Calculated results with some random noise added

- α-quartz SiO₂, Ge-for-Si substitution next to a C-for-O substitution: approximate HSE06 (remark: C_O–Ge_Si can rearrange into a lower defect) transition level above valence band (0/-1) 4.56 eV
- diamond cubic Si [Fd-3m], Au on Si's site next to Ga on Si's site: approximate HSE06 binding energy (positive if they attract) (Fermi level at mid-gap) 0.62 eV
- hexagonal GaN, Sc-for-Ga substitution next to an In-for-Ga substitution: approximate HSE06 binding energy (positive if they attract) (Fermi level at the valence band's top) -0.07 eV
- HfO2 [Pca21], Si on Hf's site next to Y on Hf's site: approximate HSE06 transition level above valence band (0/-1) 0.74 eV
- zinc-blende Si₀.₅Ge₀.₅ [F4̄3m, No. 216], Ge vacancy, chemically ordered alloy: approximate HSE06 (remark: v_Ge(-2) can rearrange into a lower defect; v_Ge(-3) can rearrange into a lower defect) transition level above valence band (-2/-3) 1.02 eV
- tetragonal SrTiO₃, interstitial Hf (Hfᵢ) diffusion, q = +3, unpaired electrons: 1: approximate r2SCAN migration barrier (in all three dimensions) 2.65 eV
- wurtzite AlN [P63mc], Mg on Al's site next to Mg on Al's site: approximate HSE06 transition level below conduction band (-1/-2) 3.86 eV
- Sc2O3 [Ia-3], Ni migration by the interstitial mechanism, bixbyite, charge 0: approximate HSE06 migration barrier (in all three dimensions) 0.63 eV
- alpha-Al₂O₃ [R3̄c, No. 167], H interstitial next to a La-for-Al substitution: approximate HSE06 binding energy (positive if they attract) (La_Al(+1) + H_i(+1) → La_Al–H_i(+2)) 0.49 eV
- ordered Hf₀.₅Zr₀.₅O₂ [Pc, No. 7], Hf vacancy next to a W-for-Hf substitution, chemically ordered alloy: approximate HSE06 (remark: the host may rearrange around W_Hf–v_Hf(+1); W_Hf–v_Hf can rearrange into a lower defect; the host may rearrange around v_Hf(-1); v_Hf can rearrange into a lower defect; a level of W_Hf–v_Hf may be missing) binding energy (positive if they attract) (W_Hf(+2) + v_Hf(-1) → W_Hf–v_Hf(+1)) 1.18 eV
- orthorhombic Si₂N₂O, interstitial Co (Coᵢ) diffusion, q = 0, unpaired electrons: 1: approximate HSE06 migration barrier (along [0 0 1]) 0.5 eV
- β-Ga₂O₃ [C2/m, No. 12], Zr-for-Ga substitution next to a Sn-for-Ga substitution: approximate HSE06 binding energy (positive if they attract) (between neutral defects) -0.16 eV
- MgO [Fm3̄m, No. 225], Ti-for-Mg substitution: approximate HSE06 transition level above valence band (+1/0) 5.02 eV
- Y3Al5O12 [Ia-3d], Cl migration by the interstitial mechanism, garnet, charge +1: approximate r2SCAN migration barrier (in all three dimensions) 1.19 eV
- rhombohedral LaAlO₃, F-for-O substitution next to a Ca-for-La substitution: approximate HSE06 transition level above valence band (+1/0) 0.23 eV
- zircon-type HfSiO₄, Y-for-Hf substitution next to a La-for-Hf substitution: approximate HSE06 (remark: a lower state of La_Hf–Y_Hf(+1) may be missing) transition level above valence band (+1/0) 0.04 eV
- zinc-blende GaP, interstitial Zr (Zrᵢ) diffusion, q = +1, unpaired electrons: 3: approximate HSE06 (remark: If the spin changes on the way, to 1 unpaired electrons, the barrier in r2SCAN could be as low as 1.49 eV; If the spin changes on the way, to 1 unpaired electrons, the barrier in HSE06 could be as low as 1.59 eV) migration barrier (in all three dimensions) 1.81 eV
- rutile SnO₂, In-for-Sn substitution next to an Al-for-Sn substitution: approximate HSE06 (remark: Al_Sn–In_Sn(+2) can rearrange into a lower defect; the host may rearrange around Al_Sn–In_Sn(+2); the host may rearrange around Al_Sn–In_Sn(+1)) transition level below conduction band (+2/+1) 3.15 eV
- β-Si₃N₄, P-for-Si substitution next to a P-for-Si substitution: approximate HSE06 (remark: some electrons of P_Si–P_Si(-4) may be the host's own; P_Si–P_Si(-4) may not be converged) transition level above valence band (-2/-4) 5.45 eV
- argutite (GeO₂), As-for-Ge substitution next to an As-for-Ge substitution: approximate HSE06 binding energy (positive if they attract) (between neutral defects) 0.7 eV
- CaF2 [Fm-3m], Cd migration by the vacancy mechanism, fluorite-type, on Ca's site, paired with a vacancy of Ca, charge -2: approximate HSE06 migration barrier (in all three dimensions) 1.98 eV
- 4H-SiC [P63mc], P on C's site next to interstitial N: approximate HSE06 (remark: N_i can rearrange into a lower defect) binding energy (positive if they attract) (between neutral defects) 1.23 eV
- zinc-blende ZnTe, interstitial Cr (Crᵢ) diffusion, q = 0, unpaired electrons: 4: approximate HSE06 (remark: The search reached its limit of time before it had tried every likely hop, so a lower path is likelier than usual; In r2SCAN, at the highest saddle, a mostly filled level lies 0.15 eV above the host's conduction edge, so with that method's gap the defect may not hold this charge there; The lowest form's or the saddle's largest moves, in the smaller cell and then in HSE06, add up to over 0.8 Å, so HSE06's value is less sure) migration barrier (in all three dimensions) 0.82 eV
- cubic BAs [F-43m], Be on B's site next to Be on B's site: approximate HSE06 binding energy (positive if they attract) (Be_B(-1) + Be_B(-1) → Be_B–Be_B(-2)) 0.06 eV